Key facts about La2Sn1.5Hf0.5O7 (space group Fd-3m)
• ML-estimated lattice constant a: 9.8 ångströms
Just to confirm, the room-temperature ML-estimated in-plane lattice constant of LuMg4F8 (I4/mmm) is 6.24 angstroms.
Caption: LuSc(GaO3)2 (P63cm) unit cell. ML-estimated a-axis length: 7.4 Å.